Surrogate-model predictions

At the surrogate r2SCAN+rVV10 level, I4/mmm Hf3Te2(001) on R-3m NaHF2(01-12) (remark: this method failed a lab check: work of separation) shows a work of separation of 0.18 J/m².
At the surrogate r2SCAN+rVV10 level, MgPd (110) (Pm$\bar{3}$m) deposited on Ba$_3$SnO (110) (Pm$\bar{3}$m) shows a work of separation of 1 J/m².
According to surrogate r2SCAN+rVV10, R-3m RbYS2(10-14) on Pnma SnS(100) has a work of separation of 0.44 J/m².
At the surrogate r2SCAN+rVV10 level, PbSb$_2$O$_6$ (10$\bar{1}$2) (P$\bar{3}$1m) deposited on Bi$_2$TeO$_6$ (010) (Cmce) shows a work of separation of 1.63 J/m².
According to surrogate r2SCAN+rVV10, Zr$_2$Si (101) (I4/mcm) deposited on SrGa$_4$ (103) (I4/mmm) has a work of separation of 2.32 J/m².
At the surrogate r2SCAN+rVV10 level, SiTe$_2$ (01$\bar{1}$1) (P$\bar{3}$m1) deposited on TiO$_2$ (112) (I4$_1$/amd) (remark: this method failed a lab check: work of separation) shows a work of separation of 0.52 J/m².
According to surrogate r2SCAN+rVV10, TmTl (100) (Pm$\bar{3}$m) deposited on Xe (111) (Fm$\bar{3}$m) (remark: this method failed a lab check: work of separation) has a work of separation of 0.51 J/m².
At the surrogate r2SCAN+rVV10 level, TiSi$_2$ (010) (Cmcm) deposited on PtSi (100) (Pnma) shows a work of separation of 3.31 J/m².
According to surrogate r2SCAN+rVV10, TlF (100) (Pbcm) deposited on BeS (110) (F$\bar{4}$3m) has a work of separation of 0.24 J/m².
According to surrogate r2SCAN+rVV10, ScAl$_3$ (100) (Pm$\bar{3}$m) deposited on MgB$_2$ (10$\bar{1}$1) (P6/mmm) has a work of separation of 2.32 J/m².
According to surrogate r2SCAN+rVV10, GaAs (110) (F$\bar{4}$3m) deposited on CaMg$_2$Bi$_2$ (0001) (P$\bar{3}$m1) has a work of separation of 0.76 J/m².
At the surrogate r2SCAN+rVV10 level, Im-3m Mo(111) on I4/mmm Tb2O2Te(103) (remark: this method failed a lab check: work of separation) shows a work of separation of 1.91 J/m².
According to surrogate r2SCAN+rVV10, Mo$_2$C (101) (Pbcn) deposited on CoAl (110) (Pm$\bar{3}$m) has a work of separation of 3.77 J/m².
At the surrogate r2SCAN+rVV10 level, Nb (100) (Im$\bar{3}$m) deposited on Ti$_9$Se$_2$ (010) (Pbam) shows a work of separation of 3.05 J/m².
At the surrogate r2SCAN+rVV10 level, RuSi (110) (P2$_1$3) deposited on K$_2$Te (110) (Fm$\bar{3}$m) shows a work of separation of 0.86 J/m².
At the surrogate r2SCAN+rVV10 level, TaAs$_2$ (20$\bar{1}$) (C2/m) deposited on SrMoO$_4$ (101) (I4$_1$/a) (remark: this method failed a lab check: work of separation) shows a work of separation of 0.53 J/m².
According to surrogate r2SCAN+rVV10, TaN (10$\bar{1}$0) (P$\bar{6}$2m) deposited on NaMgF$_3$ (001) (Pnma) (remark: this method failed a lab check: work of separation) has a work of separation of 1.47 J/m².
At the surrogate r2SCAN+rVV10 level, NiSi (001) (Pnma) deposited on BeF$_2$ (10$\bar{1}$0) (P3$_1$21) (remark: this method failed a lab check: work of separation) shows a work of separation of 0.56 J/m².
At the surrogate r2SCAN+rVV10 level, NbSe$_2$ (0001) (P6$_3$/mmc) deposited on NbTe$_4$ (111) (P4/mcc) shows a work of separation of 0.32 J/m².
According to surrogate r2SCAN+rVV10, Hf$_5$Te$_4$ (110) (I4/m) deposited on Ta$_2$B (101) (I4/mcm) has a work of separation of 2.55 J/m².
At the surrogate r2SCAN+rVV10 level, Mg$_2$Ge (110) (Fm$\bar{3}$m) deposited on CsS (011) (Immm) shows a work of separation of 0.37 J/m².
At the surrogate r2SCAN+rVV10 level, Mg (0001) (P6$_3$/mmc) deposited on ZnO (10$\bar{1}$0) (P6$_3$mc) (remark: this method failed a lab check: work of separation) shows a work of separation of 1.82 J/m².
At the surrogate r2SCAN+rVV10 level, ErMg (100) (Pm$\bar{3}$m) deposited on NiB (010) (Cmcm) shows a work of separation of 3.18 J/m².
At the surrogate r2SCAN+rVV10 level, Bi (0001) (R$\bar{3}$m) deposited on MnPt (001) (P4/mmm) shows a work of separation of 1.73 J/m².
At the surrogate r2SCAN+rVV10 level, Co$_2$FeAl (110) (Fm$\bar{3}$m) deposited on TaSi$_2$ (10$\bar{1}$0) (P6$_4$22) shows a work of separation of 3.67 J/m².
According to surrogate r2SCAN+rVV10, NbAs (001) (I4$_1$md) deposited on WO$_3$ (001) (P4/nmm) (remark: this method failed a lab check: work of separation) has a work of separation of 2.08 J/m².
According to surrogate r2SCAN+rVV10, C2/m Hf2Te(001) on P63/mmc Nd(0001) has a work of separation of 1.67 J/m².
According to surrogate r2SCAN+rVV10, Cu (110) (Fm$\bar{3}$m) deposited on BaMg$_2$Sb$_2$ (0001) (P$\bar{3}$m1) (remark: this method failed a lab check: work of separation) has a work of separation of 1.76 J/m².
According to surrogate r2SCAN+rVV10, Nb (110) (Im$\bar{3}$m) deposited on Nb$_2$O$_5$ (100) (C2/c) (remark: this method failed a lab check: work of separation) has a work of separation of 3.59 J/m².
At the surrogate r2SCAN+rVV10 level, the PbWO$_4$ (101) (scheelite structure)–CuZn (110) interface (remark: this method failed a lab check: a work of adhesion's change between two substrates) shows a work of separation of 0.54 J/m².
At the surrogate r2SCAN+rVV10 level, Pb(001) on Ta2O5(111) (B-type pentoxide structure) (remark: this method failed a lab check: a work of adhesion's change between two substrates) shows a work of separation of 0.4 J/m².
According to surrogate r2SCAN+rVV10, Fm-3m Ag(100) on P6/mmm TiB2(10-11) has a work of separation of 2.29 J/m².